Ca2Pd3As3 in Immm
functional: ML-r2SCAN
interband imaginary permittivity ε″ at 5 eV: 6.47

La4Sc2Ir3Rh3Au6 in P3m1
functional: ML-r2SCAN
interband imaginary permittivity ε″ at 5 eV: 8.16

YCu3Ga4 in P4/mmm
functional: ML-r2SCAN
interband imaginary permittivity ε″ at 5 eV: 6.51

Hf4TiZn3 in P4/mmm
functional: ML-r2SCAN
interband imaginary permittivity ε″ at 5 eV: 7.41

PdAu2Bi2 in C2/m
functional: ML-r2SCAN
interband imaginary permittivity ε″ at 5 eV: 5.97

Ti6SiC3 in Pnma
functional: ML-r2SCAN
interband imaginary permittivity ε″ at 5 eV: 9.8

SrAu2Hf9 in I41/amd
functional: ML-r2SCAN
interband imaginary permittivity ε″ at 5 eV: 6.86

BaOs2Ga3 in Cmcm
functional: ML-r2SCAN
interband imaginary permittivity ε″ at 5 eV: 8.22

WMgIr6 in P4/mmm
functional: ML-r2SCAN
interband imaginary permittivity ε″ at 5 eV: 9.2

SrZn3Co4Bi2Pd9 in Cmcm
functional: ML-r2SCAN
interband imaginary permittivity ε″ at 5 eV: 5.77

La4SbPTe2 in P2/m
functional: ML-r2SCAN+rVV10
interband imaginary permittivity ε″ at 5 eV: 9.0

YIn2Ga2GeBiAu in C2/c
functional: ML-r2SCAN
interband imaginary permittivity ε″ at 5 eV: 5.03

Ba3Al2GePd3 in P1
functional: ML-r2SCAN
interband imaginary permittivity ε″ at 5 eV: 4.94

MnAuGa in P-6m2
functional: ML-r2SCAN
interband imaginary permittivity ε″ at 5 eV: 7.02

Hf7Nb8VGe7PC8 in P-3m1
functional: ML-r2SCAN
interband imaginary permittivity ε″ at 5 eV: 11.7

Zr3Ni2AuPtAl2 in Amm2
functional: ML-r2SCAN
interband imaginary permittivity ε″ at 5 eV: 9.3

ZrSc14Mo in Cmmm
functional: ML-r2SCAN
interband imaginary permittivity ε″ at 5 eV: 4.66

La2MgZn3Ge4 in P-4m2
functional: ML-r2SCAN
interband imaginary permittivity ε″ at 5 eV: 7.76

Ti6AsGa5 in Immm
functional: ML-r2SCAN
interband imaginary permittivity ε″ at 5 eV: 13.5

MoRh6Pd2 in C2/m
functional: ML-r2SCAN
interband imaginary permittivity ε″ at 5 eV: 5.01

Ni7GeSi2 in I4/mmm
functional: ML-r2SCAN
interband imaginary permittivity ε″ at 5 eV: 7.09

Y3Ac4Rh2 in C2/m
functional: ML-r2SCAN
interband imaginary permittivity ε″ at 5 eV: 5.22

Zr4Ti2Al5Co4Ag in R3m
functional: ML-r2SCAN
interband imaginary permittivity ε″ at 5 eV: 9.6

ZrTi2Fe6Rh6W6 in I-4m2
functional: ML-r2SCAN
interband imaginary permittivity ε″ at 5 eV: 12.9